glassy Si–Sc–Y–O–N (19.1 at.% Si, 10.7 at.% Sc, 9.9 at.% Y, 42.8 at.% O and 17.5 at.% N) was studied in ML-DFT (r2SCAN) (remark: a learned potential made the glass), where its estimated band gap including tail states equals 3.4 eV.

amorphous Ta44Si31Al25 oxide was studied in ML-hybrid DFT (HSE06) (remark: a learned potential made the glass), where its estimated band gap including tail states equals 4.9 eV.

Within ML-r2SCAN+D3, glassy SiAsS (atomic ratio Si:As:S = 26:32:42) (remark: a learned potential made the glass) is found to have an estimated gap without tail states of 2.2 eV.

glassy GaGeAsSeS (atomic ratio Ga:Ge:As:Se:S = 7:11:47:10:25) was studied in ML-r2SCAN+D3 (remark: a learned potential made the glass), where its estimated gap without tail states equals 1.5 eV.

Within ML-DFT (r2SCAN), glassy Ge–Mg–Ta–O (27.5 at.% Ge, 6.3 at.% Mg, 1.4 at.% Ta and 64.8 at.% O) (remark: a learned potential made the glass) is found to have an estimated band gap including tail states of 3.5 eV.

Within ML-DFT (r2SCAN), glassy Si–Al–O–N (25.7 at.% Si, 13.8 at.% Al, 36.9 at.% O and 23.6 at.% N) (remark: a learned potential made the glass) is found to have an estimated band gap including tail states of 3.6 eV.

Within ML-DFT (r2SCAN), amorphous Si89Ti11 oxynitride with 14% N (remark: a learned potential made the glass) is found to have an estimated band gap including tail states of 2.4 eV.

Within ML-r2SCAN+D3, glassy GaSeS (atomic ratio Ga:Se:S = 16:61:23) (remark: a learned potential made the glass) is found to have an estimated gap without tail states of 1.3 eV.

Within ML-hybrid DFT (HSE06), glassy GeSbTeSe (atomic ratio Ge:Sb:Te:Se = 30:16:27:27) (remark: a learned potential made the glass) is found to have an estimated gap without tail states of 1.5 eV.

Within ML-r2SCAN+D3, glassy AlSbSeS (atomic ratio Al:Sb:Se:S = 3:8:83:6) (remark: a learned potential made the glass) is found to have an estimated gap without tail states of 1.4 eV.

Within ML-hybrid DFT (HSE06), glassy Ge–Ti–Y–O–N (22.5 at.% Ge, 9.9 at.% Ti, 4.4 at.% Y, 46.8 at.% O and 16.4 at.% N) (remark: a learned potential made the glass) is found to have an estimated band gap including tail states of 3.4 eV.

Within ML-r2SCAN+D3, glassy GeSiSe (atomic ratio Ge:Si:Se = 7:13:80) (remark: a learned potential made the glass) is found to have an estimated gap without tail states of 1.8 eV.

amorphous Si18Sb6S58Se18 was studied in ML-hybrid DFT (HSE06) (remark: a learned potential made the glass), where its estimated gap without tail states equals 2.8 eV.

glassy GeSiSeS (atomic ratio Ge:Si:Se:S = 5:56:22:17) was studied in ML-r2SCAN+D3 (remark: a learned potential made the glass), where its estimated gap without tail states equals 1.8 eV.

amorphous As oxynitride with 37% N was studied in ML-DFT (r2SCAN) (remark: a learned potential made the glass), where its estimated band gap including tail states equals 2.3 eV.

Within ML-hybrid DFT (HSE06), amorphous Si41Y35Ta24 oxide (remark: a learned potential made the glass) is found to have an estimated band gap including tail states of 5.2 eV.

glassy GaSiAsS (atomic ratio Ga:Si:As:S = 51:4:22:23) was studied in ML-r2SCAN+D3 (remark: a learned potential made the glass), where its estimated gap without tail states equals 1.8 eV.

Within ML-hybrid DFT (HSE06), glassy Si–Y–O–N (26.5 at.% Si, 13 at.% Y, 36.3 at.% O and 24.2 at.% N) (remark: a learned potential made the glass) is found to have an estimated band gap including tail states of 4.4 eV.

Within ML-r2SCAN+D3, glassy GeSiTeSe (atomic ratio Ge:Si:Te:Se = 22:7:33:38) (remark: a learned potential made the glass) is found to have an estimated gap without tail states of 1.3 eV.

amorphous Ge32Ga11S57 was studied in ML-hybrid DFT (HSE06) (remark: a learned potential made the glass), where its estimated gap without tail states equals 2.5 eV.

Within ML-hybrid DFT (HSE06), amorphous Al47Si31Ta22 oxide (remark: a learned potential made the glass) is found to have an estimated band gap including tail states of 5.0 eV.

amorphous Si22Sb11S57Te10 was studied in ML-hybrid DFT (HSE06) (remark: a learned potential made the glass), where its estimated gap without tail states equals 2.7 eV.

glassy AsSbTe (atomic ratio As:Sb:Te = 30:27:43) was studied in ML-r2SCAN+D3 (remark: a learned potential made the glass), where its estimated gap without tail states equals 1.0 eV.

Within ML-hybrid DFT (HSE06), glassy Te–Sc–Y–O (23.6 at.% Te, 9.9 at.% Sc, 1.8 at.% Y and 64.7 at.% O) (remark: a learned potential made the glass) is found to have an estimated band gap including tail states of 3.7 eV.